compound & symmetry & case & theory & E$_{form}$ [eV] \\
\hline
W$_{5}$RuIr$_{4}$ & P4/mmm, #123 & neutral W vacancy ($\mathrm{V_{W}}$), W-rich & ML-DFT-r2SCAN & 2.78 \\
Pb$_{3}$Te$_{4}$ & R$\bar{3}$m, #166 & neutral Pb vacancy ($\mathrm{V_{Pb}}$), Pb-rich & ML-r2SCAN+rVV10 & 1.41 \\
HgBe$_{3}$O$_{4}$ & P2$_{1}$/m, #11 & neutral Hg vacancy ($\mathrm{V_{Hg}}$), Hg-rich & ML-r2SCAN+rVV10 & 2.29 \\
Be$_{2}$As$_{2}$O$_{7}$ & Cmmm, #65 & neutral As vacancy ($\mathrm{V_{As}}$), As-rich & ML-DFT-r2SCAN & 8.65 \\
bismuth monotelluride & P$\bar{3}$m1, #164 & neutral Bi vacancy ($\mathrm{V_{Bi}}$), Bi-rich & ML-r2SCAN+rVV10 & 1.06 \\
Sc$_{10}$Ge$_{6}$C & P$\bar{3}$1m, #162 & neutral C vacancy ($\mathrm{V_{C}}$), C-rich & ML-DFT-r2SCAN & 1.76 \\
barium pernitride & C2/c, #15 & neutral Ba vacancy ($\mathrm{V_{Ba}}$), Ba-rich & ML-DFT-r2SCAN & 3.20 \\
Cu$_{2}$RuO$_{6}$ & P321, #150 & neutral O vacancy ($\mathrm{V_{O}}$), O-rich & ML-DFT-r2SCAN & 0.59 \\